Estimates for ideal, clean interfaces

At the surrogate r2SCAN+rVV10 level, ScPt (110)/CdTe (110) (remark: this method failed a lab check: work of separation) shows a work of separation of 1.32 J/m².
According to surrogate r2SCAN+rVV10, FePt (101)/FeAl<sub>6</sub> (111) has a work of separation of 3.59 J/m².
According to surrogate r2SCAN+rVV10, TiSi<sub>2</sub> (021) [Cmcm]/BaAg<sub>5</sub> (11-21) has a work of separation of 1.89 J/m².
At the surrogate r2SCAN+rVV10 level, CuAu (101) deposited on Sr-ended cubic perovskite-structured SrMoO<sub>3</sub> (001) (remark: this method has passed no lab check, and failed one on pairs that react) shows a work of separation of 1.35 J/m².
At the surrogate r2SCAN+rVV10 level, NbAs<sub>2</sub> (20-1)/MgS (100) (remark: this method failed a lab check: work of separation) shows a work of separation of 0.42 J/m².
According to surrogate r2SCAN+rVV10, Nb<sub>3</sub>Te (111)/hexagonal Co (0001) has a work of separation of 3.54 J/m².
At the surrogate r2SCAN+rVV10 level, P6/mmm VB2(10-12) on I-42d CuBSe2(110) (remark: this method failed a lab check: work of separation) shows a work of separation of 2.01 J/m².
According to surrogate r2SCAN+rVV10, ThNi<sub>2</sub> (10-11)/MoO<sub>3</sub> (100) (remark: this method failed a lab check: work of separation) has a work of separation of 3.49 J/m².
According to surrogate r2SCAN+rVV10, TiN (100)/RbN<sub>3</sub> (001) (remark: this method failed a lab check: work of separation) has a work of separation of 0.64 J/m².
At the surrogate r2SCAN+rVV10 level, MgSe (100)/KH (110) shows a work of separation of 0.59 J/m².
According to surrogate r2SCAN+rVV10, CuPN<sub>2</sub> (101)/GaAs (110) has a work of separation of 1.16 J/m².
According to surrogate r2SCAN+rVV10, Im-3m Mo(100) on C2/m Sr2Ru3O10(10-1) has a work of separation of 4.67 J/m².
According to surrogate r2SCAN+rVV10, PrH<sub>2</sub> (111)/CaO (100) (remark: this method failed a lab check: work of separation) has a work of separation of 0.63 J/m².
At the surrogate r2SCAN+rVV10 level, hexagonal La (0001)/LuMg (100) shows a work of separation of 2.09 J/m².
According to surrogate r2SCAN+rVV10, LaRh (111)/Ta<sub>2</sub>N (11-2-1) has a work of separation of 2.91 J/m².
According to surrogate r2SCAN+rVV10, Tl (0001) deposited on rutile-structured IrO<sub>2</sub> (100) (remark: this method has passed no lab check, and failed one on pairs that react) has a work of separation of 1.61 J/m².
According to surrogate r2SCAN+rVV10, Hf<sub>3</sub>Te<sub>2</sub> (001)/TiIr<sub>3</sub> (110) has a work of separation of 2.16 J/m².
According to surrogate r2SCAN+rVV10, Sm<sub>2</sub>O<sub>2</sub>S (0001)/CaO<sub>2</sub> (001) has a work of separation of 0.88 J/m².
At the surrogate r2SCAN+rVV10 level, Ce(111) on TiSi2(001) (C49 structure) (remark: this method has passed no lab check, and failed one on pairs that react) shows a work of separation of 2.73 J/m².
At the surrogate r2SCAN+rVV10 level, Pd<sub>3</sub>Te<sub>2</sub> (110)/Nb<sub>3</sub>B<sub>4</sub> (001) shows a work of separation of 3.78 J/m².
At the surrogate r2SCAN+rVV10 level, CaMg<sub>2</sub>N<sub>2</sub> (0001)/SiC (111)B [F-43m] shows a work of separation of 2.69 J/m².
According to surrogate r2SCAN+rVV10, TaC (100)/B (01-12) (remark: this method failed a lab check: work of separation) has a work of separation of 2.35 J/m².
At the surrogate r2SCAN+rVV10 level, Fm-3m ZrB12(100) on P21/m HfSe3(101) (remark: this method failed a lab check: work of separation) shows a work of separation of 1.3 J/m².
At the surrogate r2SCAN+rVV10 level, P4/nmm LaOF(101) on F-43m ZnSe(111)A shows a work of separation of 0.84 J/m².